Estimates for ideal, clean interfaces

Formula & Method & Remark & Result \\
\hline
Fm$\bar{3}$m LaBi(100)/Cmcm InI(010) & ML-predicted r2SCAN+rVV10 & this method failed a lab check: work of separation & work of interfacial separation 0.7 J m⁻² \\
I4$_1$md NbP(101)/P6$_3$/mmc Lu(10$\bar{1}$0) & ML-predicted r2SCAN+rVV10 & - & work of interfacial separation 4 J m⁻² \\
P6$_3$/mmc Zr(10$\bar{1}$0)/I4/mmm TiAl$_3$(112) & ML-predicted r2SCAN+rVV10 & - & work of interfacial separation 3.3 J m⁻² \\
Fm$\bar{3}$m NbC(100)/Pm$\bar{3}$m TiTc(110) & ML-predicted r2SCAN+rVV10 & - & work of interfacial separation 3.9 J m⁻² \\
P4$_1$2$_1$2 Ti$_5$Si$_4$(100)/Pnnm InS(010) & ML-predicted r2SCAN+rVV10 & this method failed a lab check: work of separation & work of interfacial separation 2.5 J m⁻² \\
I4/mcm Ir$_3$Si(001)/Cmc2$_1$ MoP$_2$(010) & ML-predicted r2SCAN+rVV10 & - & work of interfacial separation 3.3 J m⁻² \\
Pm-3m ThRh3(111) on P-3m1 SnSe2(0001) & ML-predicted r2SCAN+rVV10 & this method failed a lab check: work of separation & work of interfacial separation 2.4 J m⁻² \\
Pbcn Mo$_2$C(010)/Pm$\bar{3}$m TbMg(100) & ML-predicted r2SCAN+rVV10 & - & work of interfacial separation 3.6 J m⁻² \\
Fm$\bar{3}$m Pb(110)/Ama2 Sr$_2$SnS$_4$(010) & ML-predicted r2SCAN+rVV10 & this method failed a lab check: work of separation & work of interfacial separation 0.4 J m⁻² \\
Pm$\bar{3}$m Ni$_3$Ge(110)/R$\bar{3}$m NaInSe$_2$(10$\bar{1}$4) & ML-predicted r2SCAN+rVV10 & this method failed a lab check: work of separation & work of interfacial separation 1.8 J m⁻² \\
Ag(001)/Re-terminated rhenium diboride-type ReB$_2$(0001) & ML-predicted r2SCAN+rVV10 & this method has passed no lab check, and failed one on pairs that react & work of separation (WoS) 3 J m⁻² \\
Fm$\bar{3}$m YSb(100)/Imm2 Cu$_2$GeTe$_3$(010) & ML-predicted r2SCAN+rVV10 & - & work of interfacial separation 0.7 J m⁻² \\
Re(0001) on CaMoO4(112) (scheelite structure) & ML-predicted r2SCAN+rVV10 & this method failed a lab check: a work of adhesion's change between two substrates & work of separation (WoS) 1 J m⁻² \\
Fm$\bar{3}$m SrTe(100)/Pnma MoO$_3$(100) & ML-predicted r2SCAN+rVV10 & - & work of interfacial separation 0.5 J m⁻² \\
I4/mmm Y$_2$BiO$_2$(103)/Cmcm BaCu$_4$S$_3$(011) & ML-predicted r2SCAN+rVV10 & this method failed a lab check: work of separation & work of interfacial separation 1.3 J m⁻² \\
I4/mmm In(001) on Fm-3m Cu(111) & ML-predicted r2SCAN+rVV10 & - & work of interfacial separation 2.1 J m⁻² \\
P6$_2$22 NbGe$_2$(0001)/R$\bar{3}$c InF$_3$(0001) & ML-predicted r2SCAN+rVV10 & this method failed a lab check: work of separation & work of interfacial separation 1.2 J m⁻² \\
P4/mcc NbTe$_4$(100)/P4/mmm Ba$_2$Nb$_5$O$_9$(001) & ML-predicted r2SCAN+rVV10 & - & work of interfacial separation 1.1 J m⁻² \\
Pm$\bar{3}$m TiRe(110)/Pm$\bar{3}$m BaMoO$_3$(100) & ML-predicted r2SCAN+rVV10 & - & work of interfacial separation 3.4 J m⁻² \\
Im$\bar{3}$m Li(111)/P6/mmm LaCu$_2$(0001) & ML-predicted r2SCAN+rVV10 & - & work of interfacial separation 2 J m⁻² \\
Pm-3m ErMg(110) on P42/n Zr3Si(100) & ML-predicted r2SCAN+rVV10 & - & work of interfacial separation 2.6 J m⁻² \\
Pnma Fe$_3$C(010)/I4/mcm W$_5$Si$_3$(110) & ML-predicted r2SCAN+rVV10 & - & work of interfacial separation 4.9 J m⁻² \\
Pm$\bar{3}$m VRh$_3$(110)/R$\bar{3}$m AgScO$_2$(11$\bar{2}$0) & ML-predicted r2SCAN+rVV10 & this method failed a lab check: work of separation & work of interfacial separation 2 J m⁻² \\
P6$_3$/mmc Zn(0001)/P6$_3$/mmc Dy(0001) & ML-predicted r2SCAN+rVV10 & - & work of interfacial separation 2.2 J m⁻² \\